Surrogate-model predictions

crystal, symmetry, case, functional, remark, transition level below conduction band (+1/0) [eV]
hexagonal La2O3, P-3m1, O vacancy with a single Co interstitial as its nearest neighbour, estimated HSE06, shallow levels aren't counted, 1.09